Within an ML model of a dielectric-dependent hybrid with spin–orbit coupling, the interface of β-Al0.5In0.5GaO3 with β-Ga2O3, coherently strained to (−201)-oriented β-Ga2O3 (remark: this method failed a lab check) is found to have a ΔE_v (β-Al0.5In0.5GaO3 relative to β-Ga2O3) of 0.40 eV. Within an ML model of a dielectric-dependent hybrid with spin–orbit coupling, the interface of LaScO3 with PbZr0.75Sn0.25O3, coherently strained to (001)-oriented DyLuO3 (remark: this method failed a lab check) is found to have a ΔE_v (LaScO3 relative to PbZr0.75Sn0.25O3) of -0.65 eV. NaTaO3/Ba0.5Pb0.5Hf0.25Ti0.75O3 on LaAl0.5Ga0.5O3(001) was studied in an ML model of a dielectric-dependent hybrid with spin–orbit coupling (remark: this method failed a lab check), where its ΔE_v (NaTaO3 relative to Ba0.5Pb0.5Hf0.25Ti0.75O3) equals -1.43 eV. Within an ML model of a dielectric-dependent hybrid with spin–orbit coupling, the interface of SrZr0.75Ge0.25O3 with PbTiO3, coherently strained to (001)-oriented SrTiO3 (remark: this method failed a lab check) is found to have a ΔE_v (SrZr0.75Ge0.25O3 relative to PbTiO3) of -1.57 eV. the interface of β-Al0.75Ga1.25O3 with β-Al1.5Ga0.5O3, coherently strained to (−201)-oriented β-Al0.75Ga1.25O3 was studied in an ML model of a dielectric-dependent hybrid with spin–orbit coupling (remark: this method failed a lab check), where its ΔE_v (β-Al0.75Ga1.25O3 relative to β-Al1.5Ga0.5O3) equals 0.27 eV. Ba0.5Sr0.5Hf0.75Ti0.25O3/KNbO3 on SrZrO3(001) was studied in an ML model of a dielectric-dependent hybrid with spin–orbit coupling (remark: this method failed a lab check), where its ΔE_v (Ba0.5Sr0.5Hf0.75Ti0.25O3 relative to KNbO3) equals -0.48 eV. the interface of Ca0.5Pb0.5HfO3 with PbZr0.25Ti0.75O3, coherently strained to (001)-oriented Ca0.5Pb0.5HfO3 was studied in an ML model of a dielectric-dependent hybrid with spin–orbit coupling (remark: this method failed a lab check), where its ΔE_v (Ca0.5Pb0.5HfO3 relative to PbZr0.25Ti0.75O3) equals 0.03 eV. Within an ML model of a dielectric-dependent hybrid with spin–orbit coupling, the interface of β-Al0.5In0.25Ga1.25O3 with β-In0.5Ga1.5O3, coherently strained to (−201)-oriented β-Al1.25Ga0.75O3 (remark: this method failed a lab check) is found to have a ΔE_v (β-Al0.5In0.25Ga1.25O3 relative to β-In0.5Ga1.5O3) of -0.17 eV.